# Output of a DFT surrogate for materials that may not exist (not simulated directly)

[ML-r²SCAN with hybrid band edges] amorphous Hf0.9Sc0.1O1.95 on 4H-SiC (remark: a learned potential made the glass; this method failed a lab check): electron barrier = 0.9 eV